Machine-learning estimates, not calculations

Calculations on a film of ZrSe3 (001) on rhombohedral LaAlO3 (11-20) with estimated r²SCAN+rVV10 yield a work of separation of 0.44 J/m².
With estimated r²SCAN+rVV10, we obtain for a film of Na (100) on ScPt3 (100) a work of separation of 2 J/m².
With estimated r²SCAN+rVV10, we obtain for a film of TaIr3 (110) on Ti2N (110) a work of separation of 5.65 J/m².
With estimated r²SCAN+rVV10, we obtain for a film of V3Ge (110) on ScPt (110) a work of separation of 3.69 J/m².
With estimated r²SCAN+rVV10, we obtain for P4/mcc NbTe4(110) on Fm-3m Tl2PtCl6(110) (remark: this method failed a lab check: work of separation) a work of separation of 0.44 J/m².
With estimated r²SCAN+rVV10, we obtain for a film of VNi3 (001) on NdZn (110) a work of separation of 3.36 J/m².
Calculations on a film of Pd (110) on CaBr2 (110) with estimated r²SCAN+rVV10 (remark: this method failed a lab check: work of separation) yield a work of separation of 0.75 J/m².
With estimated r²SCAN+rVV10, we obtain for a film of CoPt (100) on Hf3AlN (001) a work of separation of 4.36 J/m².
With estimated r²SCAN+rVV10, we obtain for a film of LaZn (110) on hexagonal BN (0001) (remark: this method failed a lab check: work of separation) a work of separation of 0.4 J/m².
Calculations on the diamond-type C (110)/CoAl (110) interface with estimated r²SCAN+rVV10 (remark: this method failed its lab check) yield a work of separation of 4.72 J/m².
With estimated r²SCAN+rVV10, we obtain for a film of NdZn (111) on PrMg2 (111) a work of separation of 2.1 J/m².
Calculations on a film of PtF4 (110) on MgF2 (110) with estimated r²SCAN+rVV10 yield a work of separation of 0.57 J/m².
Calculations on a film of Mo2B (211) on ScB2 (10-11) with estimated r²SCAN+rVV10 yield a work of separation of 4.09 J/m².
With estimated r²SCAN+rVV10, we obtain for a film of Au (111) on NiSi (111) a work of separation of 2.55 J/m².
Calculations on the Ni2B (101)/Rh (001) interface with estimated r²SCAN+rVV10 (remark: this method has passed no lab check, and failed one on pairs that react) yield a work of separation of 4.61 J/m².
With estimated r²SCAN+rVV10, we obtain for a film of Si (110) on MgS (100) a work of separation of 0.61 J/m².